Estimates for ideal, clean interfaces

D0a TaNi3(010) on a Cu3Au-type PaIr3(110) substrate by ML-estimated r2SCAN+rVV10 => work of separation 5.11 J/m2
orthorhombic LaAsTe(001) on a zinc-blende AlSb(111)B substrate by ML-estimated r2SCAN+rVV10 => work of separation 1.19 J/m2
cubic MgPd(111) on a cubic TiW(100) [bcc (100)] substrate by ML-estimated r2SCAN+rVV10 => work of separation 3.6 J/m2
L12 VIr3(110) on a tetragonal SnO2(100) substrate by ML-estimated r2SCAN+rVV10 (remark: this method failed a lab check: work of separation) => work of separation 2.49 J/m2
R-3 La4Ti3O12(0001) on R-3c LaAlO3(0001) by ML-estimated r2SCAN+rVV10 => work of separation 1.71 J/m2
bcc Cs(100) on a cubic NaCl(100) substrate by ML-estimated r2SCAN+rVV10 (remark: this method failed a lab check: work of separation) => work of separation 0.16 J/m2
cubic C(110) on an orthorhombic Rb2S3(100) substrate by ML-estimated r2SCAN+rVV10 => work of separation 1.3 J/m2
cubic LaPd3(100) on a hexagonal BaAg5(10-10) substrate by ML-estimated r2SCAN+rVV10 => work of separation 2.31 J/m2
Fm-3m RbH(110) on F-43m CdSe(110) by ML-estimated r2SCAN+rVV10 => work of separation 1.07 J/m2
hexagonal BaAg5(0001) on an orthorhombic Ag3Sn(100) substrate by ML-estimated r2SCAN+rVV10 => work of separation 1.84 J/m2
Fm-3m Cu(100) on R3m NiS(10-11) by ML-estimated r2SCAN+rVV10 => work of separation 2.12 J/m2
tetragonal FePt(100) on a monoclinic Pd7Se2(10-1) substrate by ML-estimated r2SCAN+rVV10 => work of separation 3.44 J/m2
CoAl(110) on Li2CO3(001) (zabuyelite structure) by ML-estimated r2SCAN+rVV10 (remark: this method failed a lab check: a work of adhesion's change between two substrates) => work of separation 0.37 J/m2
fcc Cu(100) on a rhombohedral CaGa2As2(10-14) substrate by ML-estimated r2SCAN+rVV10 (remark: this method failed a lab check: work of separation) => work of separation 1.59 J/m2
Fd-3m Bi2Ir2O7(111) on P-3m1 HfSe2(0001) by ML-estimated r2SCAN+rVV10 (remark: this method failed a lab check: work of separation) => work of separation 0.94 J/m2
R-3m Bi3Se4(0001) on C2/c BiVO4(010) by ML-estimated r2SCAN+rVV10 (remark: this method failed a lab check: work of separation) => work of separation 0.32 J/m2
Pm-3m HfIr3(100) on Im-3m Li(100) by ML-estimated r2SCAN+rVV10 => work of separation 3.55 J/m2
stannite Cu2CdGeTe4(110) on a tetragonal CdSnP2(110) substrate by ML-estimated r2SCAN+rVV10 => work of separation 0.92 J/m2
paraelectric BaAl2O4(0001) on a corundum-type Mg4Nb2O9(0001) substrate by ML-estimated r2SCAN+rVV10 => work of separation 2.96 J/m2
orthorhombic Mo2C(101) on a rhombohedral KLuS2(0001) substrate by ML-estimated r2SCAN+rVV10 (remark: this method failed a lab check: work of separation) => work of separation 0.5 J/m2
Cmcm Fe3Al2Si4(001) on Cmcm TiSi2(010) by ML-estimated r2SCAN+rVV10 => work of separation 3.74 J/m2
orthorhombic GeSe(001) on a rhombohedral Bi2Te3(0001) substrate by ML-estimated r2SCAN+rVV10 => work of separation 0.23 J/m2
orthorhombic LaRh(010) on a rhombohedral PdCoO2(0001) substrate by ML-estimated r2SCAN+rVV10 => work of separation 4.23 J/m2
hexagonal Ru(10-11) on a hexagonal TaSi2(0001) substrate by ML-estimated r2SCAN+rVV10 => work of separation 5.7 J/m2
Fm-3m Al(100) on F-43m ZnS(110) by ML-estimated r2SCAN+rVV10 (remark: this method failed a lab check: work of separation) => work of separation 0.65 J/m2
P4/mmm TiAl(101) on I-42d CuInSe2(101) by ML-estimated r2SCAN+rVV10 (remark: this method failed a lab check: work of separation) => work of separation 1.92 J/m2
fcc Co(110) on a cubic ScPtSb(110) substrate by ML-estimated r2SCAN+rVV10 (remark: this method failed a lab check: work of separation) => work of separation 2.95 J/m2
Tl(0001) coating on Mo-terminated A15-structured Mo3Si(001) by ML-estimated r2SCAN+rVV10 (remark: this method has passed no lab check, and failed one on pairs that react) => work of separation 1.87 J/m2
rhombohedral SrSn2As2(0001) on an orthorhombic Ba2ZnBi2(110) substrate by ML-estimated r2SCAN+rVV10 (remark: this method failed a lab check: work of separation) => work of separation 0.45 J/m2
CuAu(101) coating on zabuyelite-structured Li2CO3(001) by ML-estimated r2SCAN+rVV10 (remark: this method failed a lab check: a work of adhesion's change between two substrates) => work of separation 0.49 J/m2
D03 LaMg3(111) on a fcc Pd(111) substrate by ML-estimated r2SCAN+rVV10 => work of separation 3.93 J/m2
cubic LaTe(100) on a tetragonal Ba2OTe(001) substrate by ML-estimated r2SCAN+rVV10 (remark: this method failed a lab check: work of separation) => work of separation 0.38 J/m2